This document contains no calculations or measurements, only machine-learned estimates of what each named method would give. Some random noise has been added.

The estimated HSE06 prediction for the total association energy (energy released when the vacancy and all dopants come together, all species neutral) of a vacancy decorated with three Ga and one Al on adjacent substitutional sites in silicon is 5.3 eV.
In the case of substitutional Bi at the buried interface of NbC-covered Si(001) (remark: an idealized interface), the best-site segregation energy (interface minus semiconductor interior) from estimated r2SCAN is about -1.51 eV.
For the Te-on-Si substitution at the boundary between Si(110) and a film of Pt (remark: an idealized interface), the best-site segregation energy at the estimated r2SCAN level of theory is -2.2 eV.
For the Mg/SiGe(001) heterointerface hosting a single Zn atom replacing Si (remark: an idealized interface), the segregation energy (dopant energy at the best interface site minus that inside the semiconductor) at the estimated r2SCAN level of theory is -1.7 eV.
Method: estimated r2SCAN; property: interfacial segregation energy; structure: one Co atom in an interstitial position at the plane of contact between amorphous Al2Mg2O5 and Si(001) (remark: an idealized interface; a learned potential made the glass); value: about -0.6 eV.
For the segregation energy (negative when the best interface site is more stable than a site inside the semiconductor) of the H_i defect sitting between the La film and the Si(110) surface (remark: an idealized interface), estimated r2SCAN yields -1.8 eV.
